Compound, Symmetry, System, Theory, Remark, Result
La4O2Zr9, P-3c1, (11-23) surface, ML-RPBE, -, H adsorption energy (RPBE) -1.0 eV
crystalline Ta3ZrC4 on amorphous HfO2, -, -, ML-r2SCAN, a learned potential made the glass, unrelaxed work of separation 1.9 J/m2